Q: What does ML-r2SCAN+rVV10 with HSE06 band edges give for a substitutional Ho impurity at the Te site (Ho_Te) in ZnMoTeO6 [P21212] (remark: further charges may be stable; 4f levels left out)?
A: The (0/-) charge transition level above the VBM is 1.34 eV.